Output of a DFT surrogate for possibly hypothetical materials (not first-principles results)

## monolayer ZrSe3 on Ag(100)
ML-r2SCAN+rVV10 with HSE06 band edges results
remark: this method failed a lab check
n-type barrier height: 0.3 eV

## RuAl(110) contact to 1L-HfSe<sub>2</sub>
ML-r2SCAN+rVV10 with HSE06 band edges results
remark: this method failed a lab check
n-type barrier height: 0.3 eV

## monolayer ZrNCl on VN(100)
ML-r2SCAN+rVV10 with HSE06 band edges results
remark: this method failed a lab check
n-type barrier height: 0.1 eV

## NiAl(110) contact to 1L-WSi<sub>2</sub>N<sub>4</sub>
ML-r2SCAN+rVV10 with HSE06 band edges results
remark: this method failed a lab check
n-type barrier height: 1.6 eV

## monolayer MoSi2N4 on TiC(100)
ML-r2SCAN+rVV10 with HSE06 band edges results
remark: this method failed a lab check
n-type barrier height: 0.8 eV

## monolayer GaTe on ZrSiS
ML-r2SCAN+rVV10 with HSE06 band edges results
remark: this method failed a lab check
n-type barrier height: 1.2 eV

## IrTe<sub>2</sub> contact to 1L-α-In<sub>2</sub>Se<sub>3</sub> (tetrahedral In down)
ML-r2SCAN+rVV10 with HSE06 band edges results
remark: this method failed a lab check
n-type barrier height: 1.0 eV

## Sn(100) contact to 1L-WSi<sub>2</sub>N<sub>4</sub>
ML-r2SCAN+rVV10 with HSE06 band edges results
remark: this method failed a lab check
n-type barrier height: 1.1 eV

## ZrSiS contact to 1L-MoSe<sub>2</sub>
ML-r2SCAN+rVV10 with HSE06 band edges results
remark: this method failed a lab check
n-type barrier height: 1.1 eV

## RhTe<sub>2</sub> contact to 1L-BiOI
ML-r2SCAN+rVV10 with HSE06 band edges results
remark: this method failed a lab check
n-type barrier height: 0.2 eV

## monolayer SnS on TiN(100)
ML-r2SCAN+rVV10 with HSE06 band edges results
remark: this method failed a lab check
n-type barrier height: 0.3 eV

## VSe<sub>2</sub> contact to 1L-MoSSe (S side down)
ML-r2SCAN+rVV10 with HSE06 band edges results
remark: this method failed a lab check
n-type barrier height: 0.8 eV

## Ni(111) contact to 1L-WSe<sub>2</sub>
ML-r2SCAN+rVV10 with HSE06 band edges results
remark: this method failed a lab check
n-type barrier height: 0.8 eV

## graphite contact to 1L-GeS
ML-r2SCAN+rVV10 with HSE06 band edges results
remark: this method failed a lab check
n-type barrier height: 1.5 eV

## NbN(100) contact to 1L-Bi<sub>2</sub>Te<sub>3</sub>
ML-r2SCAN+rVV10 with HSE06 band edges results
remark: this method failed a lab check
n-type barrier height: -0.9 eV

## NbN(100) contact to 1L-WSSe (S side down)
ML-r2SCAN+rVV10 with HSE06 band edges results
remark: this method failed a lab check
n-type barrier height: 0.3 eV